formula; space group; system; method; remark; result
single-layer WS₂ contacted by TiS₂; -; -; ML-r2SCAN+rVV10 with HSE06 band edges; this method failed a lab check; Schottky barrier Φ_n 1.90 eV
C2/m Nb6C5(11-1) on P63/mmc LiO(0001); -; -; ML-r2SCAN+rVV10; this method failed a lab check; interface separation energy 5.63 J m-2
amorphous Nb76Co24 oxide; -; -; ML-r2SCAN with HSE06's shift; "a learned potential made the glass; this method failed a lab check"; predicted Tauc optical gap 4.07 eV
BaF₂(110) (fluorite structure) covered by Ag(111); -; -; ML-r2SCAN+rVV10; this method failed a lab check; work of interfacial separation per unit area 0.35 J m-2
orthorhombic Mg₂CdS₃; Cmc2₁, orthorhombic; -; ML-r2SCAN+rVV10, quasi-harmonic to first order; -; direction-averaged linear expansion coefficient α_L(300 K) computed with the r2SCAN functional 4.4 ×10⁻⁶ K⁻¹
a-AgGeSiS (atomic ratio Ag:Ge:Si:S = 19:29:7:45); -; -; ML-r2SCAN+rVV10; a learned potential made the glass; energy of formation ΔE_f -0.19 eV atom⁻¹
Fr2Ra2CuClO3; R-3m; -; ML-r2SCAN+rVV10; -; predicted band gap 1.81 eV
a-Al–Ti–Hf–O (15.4 at.% Al, 10.8 at.% Ti, 9.7 at.% Hf and 64.1 at.% O); -; -; ML-r2SCAN+rVV10; a learned potential made the glass; energy of formation ΔE_f -3.39 eV atom⁻¹
a-Zr–Nb–Bi–O (12.7 at.% Zr, 12.1 at.% Nb, 7.8 at.% Bi and 67.4 at.% O); -; -; ML-r2SCAN meta-GGA; a learned potential made the glass; total dielectric constant (electronic + ionic) 24.7
monoclinic ordered Ba₀.₅Sr₂.₅As₂; Pc, monoclinic; barium antisite on the strontium site, in the growth that favours it most; ML-r2SCAN with HSE06 band edges; further charges may be stable; defect formation enthalpy with the Fermi energy at midgap 0.19 eV
PbZr₀.₂₅Ti₀.₇₅O₃/K₀.₅Na₀.₅NbO₃ heterojunction, coherently strained to (001)-oriented PbZr₀.₂₅Ti₀.₇₅O₃; -; -; an ML model of a dielectric-dependent hybrid with spin–orbit coupling; this method failed a lab check; hole barrier from PbZr₀.₂₅Ti₀.₇₅O₃ into K₀.₅Na₀.₅NbO₃ 0.88 eV
Zn in Ag at 800 K; -; -; ML-r2SCAN meta-GGA; -; free energy of grain boundary segregation -0.14 eV
rhombohedral Ba₃Te₄; R3̄m, rhombohedral; -; ML-r2SCAN meta-GGA; -; formation enthalpy -1.73 eV atom⁻¹
amorphous SiO₂–HfO₂ dielectric stack incorporating a layer of W–Nb–O with cation fractions of 75% W and 25% Nb; -; -; ML-r2SCAN meta-GGA; "a learned potential made the glass; this method failed a lab check; the HfO2 is largely crystalline"; threshold voltage shift -0.204 V
Cd0.1875Mg0.8125S0.6875Se0.3125/Al0.75Ga0.25As0.75Sb0.25 on GaAs(001); -; -; ML-HSE06 with spin–orbit coupling; this method failed a lab check; electron barrier from Cd₀.₁₈₇₅Mg₀.₈₁₂₅S₀.₆₈₇₅Se₀.₃₁₂₅ into Al₀.₇₅Ga₀.₂₅As₀.₇₅Sb₀.₂₅ 0.15 eV
triclinic CdTi₃N₂; P1̄, triclinic; -; ML-r2SCAN meta-GGA; -; predicted band gap 0.00 eV
Cd0.4375Mg0.5625Se/In0.125Al0.375Ga0.5As0.1875Sb0.8125 on InP(001); -; -; ML-HSE06 with spin–orbit coupling; this method failed a lab check; hole barrier from Cd₀.₄₃₇₅Mg₀.₅₆₂₅Se into In₀.₁₂₅Al₀.₃₇₅Ga₀.₅As₀.₁₈₇₅Sb₀.₈₁₂₅ -1.93 eV
CaZrO₃(001) (orthorhombic perovskite structure) covered by Cu(001); -; -; ML-r2SCAN+rVV10; this method failed a lab check; work of interfacial separation per unit area 1.19 J m-2
amorphous Si63Mg20Y17 oxide; -; -; ML-HSE06 hybrid DFT; a learned potential made the glass; predicted gap with tail states 5.71 eV
amorphous HfO₂ with a crystalline Ti₃AlN₄ metal gate; -; -; ML-r2SCAN meta-GGA; a learned potential made the glass; rigid work of separation 2.04 J m-2
BiOCl(001) (matlockite structure) covered by Cr(110); -; -; ML-r2SCAN+rVV10 with HSE06 band edges; -; Schottky barrier Φ_n -0.05 eV
monolayer BiOI on ZrSiS; -; -; ML-r2SCAN+rVV10; -; unrelaxed W_sep 0.25 J m-2
monoclinic Ac₄V₆P₃S₂O₂₀(010); Cc, monoclinic; from the bulk band edges; ML-r2SCAN+U; -; E_vac − E_VBM 3.87 eV
Hg3AsO4Cl; P63mc; -; ML-r2SCAN meta-GGA; -; hole mass 2.05 m0
c-BN(001) with a CoIn₃ overlayer; -; -; ML-r2SCAN with HSE06 band edges; this method failed a lab check; Schottky barrier Φ_n 3.11 eV
Ba5RhN; P21/m; -; ML-r2SCAN+rVV10; -; plasma energy ħω_p 1.36 eV
monoclinic BaCu₂Ga₂; C2/c, monoclinic; -; ML-r2SCAN meta-GGA; -; plasma energy ħω_p 2.80 eV
trigonal La₂Pt₇In₁₂; P3̄m1, trigonal; -; ML-r2SCAN+rVV10; -; predicted band gap 0.00 eV
a-Si–Mg–O (32.7 at.% Si, 1 at.% Mg and 66.3 at.% O); -; -; ML-r2SCAN meta-GGA; a learned potential made the glass; total dielectric constant (electronic + ionic) 3.93
monoclinic Rh₈AuB₅(101); C2/m, monoclinic; -; an ML model of the study of adsorption in HSE06+D4 (starting from r2SCAN+rVV10's structures); -; CO adsorption energy (HSE06+D4) -2.26 eV
TeO₂(100) (paratellurite structure) covered by Ir(111); -; -; ML-r2SCAN+rVV10 with HSE06 band edges; -; Schottky barrier Φ_n 2.24 eV
single-layer InSe contacted by ZrC(100); -; -; ML-r2SCAN+rVV10; -; unrelaxed W_sep 0.48 J m-2